Q: What does ML-r²SCAN give for Fe$_{10}$Si$_2$SnGe$_2$Au [P$\bar{4}$2m]?
A: The lowest plasmon is 19 eV.

Q: What does ML-r²SCAN give for Ca16SbPIrRh2 [P-3m1]?
A: The reflectance (450 nm) is 42 %.

Q: What does ML-r²SCAN give for Ga$_2$Rh$_5$Sb [Pbam]?
A: The highest plasma frequency is 2.8 eV.

Q: What does ML-r²SCAN give for Co$_{20}$Te$_7$ [R$\bar{3}$]?
A: The mean sound speed is 2.2 km/s.

Q: What does ML-r2SCAN+rVV10 with HSE06 band edges give for a Eu substitutional on Sn in SnSeS [P3m1] (in the growth that favours it most) (remark: further charges may be stable)?
A: The formation energy with Fermi level at valence band top (charge -1) is 2.9 eV.

Q: What does ML-r²SCAN give for the (010) surface of MgSe4 [P21/c] (from the bulk band edges)?
A: The electron affinity is 4.4 eV.

Task: estimate the ML-r²SCAN result for Al$_5$Mo$_3$Ti$_2$ [Pmmm].
Answer: interband ε2 (5 eV) 9

Q: What does ML-r²SCAN give for Pt$_3$MgSr$_2$Sb$_4$ [P$\bar{4}$m2]?
A: The reflectance (450 nm) is 39 %.